Surrogate-model predictions

At the surrogate HSE06 level, the Ge_Zn-Hf_In pair in InGaZnO4 (P2/m) (an ordered alloy) shows an energy gain upon Ge_Zn(+2) + Hf_In(+1) → Ge_Zn–Hf_In(+3) of -0.46 eV. According to ML-estimated HSE06, Li occupying one Sn site and the Sb-on-Sn substitution on neighbouring sites in rutile SnO2 (remark: shallow levels aren't counted) has a ε(+1/0) referenced to the valence band edge of 0.6 eV. According to ML-predicted HSE06, Li substituting for Hf adjacent to the In-on-Hf substitution in polar orthorhombic HfO2 (remark: shallow levels aren't counted) has a transition level above valence band (-1/-2) of 1.45 eV. According to surrogate HSE06, a F_O substitution next to P on the O site in HfZrO4 (Pc) (an ordered alloy) (remark: shallow levels aren't counted) has a +2/0 level relative to the VBM of 2.5 eV. At the estimated HSE06 level, the first-neighbour pair formed by the Na interstitial and C at an interstitial site in 4H-SiC shows a binding energy (positive if they attract) (C_i(-1) + Na_i(+1) → C_i–Na_i(0)) of 1.39 eV. At the surrogate HSE06 level, the Si_As-Ni_i complex in zinc-blende GaAs (remark: shallow levels aren't counted) shows a +1/0 level, VBM-referenced of 0.38 eV. At the ML-predicted r2SCAN level, migration of interstitial Sn in WS2 (P63/mmc) (bulk 2H, charge +4) shows a kinetic barrier to long-range diffusion of 1.67 eV. According to ML-estimated HSE06, substitutional Na on the Zn site directly beside a single Mo atom replacing Zn in wurtzite ZnO (remark: shallow levels aren't counted) has a thermodynamic +2/+1 level above the valence band of 1.28 eV. According to estimated HSE06, Hf substituting for Si in the first coordination shell of the Lu-on-Si substitution in α-quartz SiO2 has a binding energy associated with Hf_Si(0) + Lu_Si(0) → Hf_Si–Lu_Si(0) of 0.38 eV. According to estimated HSE06, Zr on Si's site next to interstitial K in β-Si3N4 (remark: shallow levels aren't counted) has a transition level above valence band (+1/0) of 3.75 eV. According to ML-HSE06, the Cl_O substitutional defect adjacent to Sc substituting for Ti in antiferrodistortive SrTiO3 (remark: shallow levels aren't counted) has a +1/0 transition level relative to the CBM (downward) of 2.88 eV. At the ML-HSE06 level, Zn on Al's site next to interstitial Cr in wurtzite AlN shows a pair binding energy at total charge +2 of 1.74 eV.